However they are worded, all statements below give machine-learned estimates of the named method's results, not calculations or measurements. Some random noise has been added.

The ML-predicted r²SCAN interface segregation energy (lowest-energy interface site minus semiconductor bulk site) for VIr on Si(111) with one Sc atom in an interstitial position at the interface (remark: an idealized interface) is about -3.3 eV.
Using ML-predicted r²SCAN, we find that the dopant segregation energy (best interface site relative to the semiconductor interior, negative if the interface is preferred) for one F atom in an interstitial position at the RhSi/SiGe(110) interface (remark: an idealized interface) is -1.7 eV.
The segregation energy (minimum dopant energy over interface sites minus its energy within the semiconductor) that ML-predicted r²SCAN assigns to a single Sn atom replacing Ge placed at the TiSi2-on-Ge(100) interface (remark: an idealized interface) is -0.37 eV.
[ML-predicted r²SCAN] The relaxed separation work (lower of the values for leaving the impurity on the film or on the substrate) for the Ni(111)/VN(110) (rock salt type) stack with Cl impurities at 1.0e15 cm⁻² between the layers (remark: not checked against measurements) is 0.63 J/m2.
In this work, the E_bind for neutral pair from neutral constituents (energy cost of separating the pair) for a defect pair of a sodium dopant on a silicon site and an yttrium dopant on a silicon site in HfSiO4 (I41/amd) at the ML-predicted HSE06 level is 1.1 eV.
When one Zn atom in an interstitial position attached to the BiV cluster in germanium is treated with ML-predicted HSE06, the trap binding energy (last interstitial only, all species neutral, positive if trapped) is about 4.21 eV.
The ML-predicted r²SCAN value of the segregation energy (energy change on moving the dopant from inside the semiconductor to its most stable interface site) for Sb occupying one Si site located at the Si(111)/TiNi2Ga boundary (remark: an idealized interface) is about -0.2 eV.
Going by ML-predicted HSE06, the interstitial trapping energy for a complex of one vacancy and four Mg on adjoining lattice sites in diamond cubic Si (Fd-3m) with the Al_i defect attached (remark: all defects neutral) should be 4.0 eV.
For a copper interstitial defect neighboring a manganese interstitial defect in zinc-blende Si0.5Ge0.5 (F-43m, chemically ordered alloy), the binding energy of the complex for neutral pair from neutral constituents (positive means attraction) at the ML-predicted HSE06 level of theory is 0.6 eV.
As for the vacancy–Bi complex (VO–BiO) in alpha-quartz silica, the complex binding energy (isolated defects minus complex) for neutral pair from neutral constituents with ML-predicted HSE06 comes out at 2.8 eV.
What does ML-predicted HSE06 give for the E_bind for neutral pair from neutral constituents (energy released on pairing) of Ni on Ge's site next to interstitial Zn in diamond-cubic Ge (Fd-3m)? 1.89 eV.
Applied to Cu on Si's site next to interstitial Hf in diamond cubic Si (Fd-3m), ML-predicted HSE06 gives the complex binding energy (energy released on pairing) for neutral pair from neutral constituents as 2.51 eV.
The defect-pair binding energy (all species neutral, positive for attraction) for Ru occupying one Mo site with the Ge_Mo substitutional defect as its nearest neighbour in 1L MoSe2, according to ML-predicted HSE06, is about 1.0 eV.
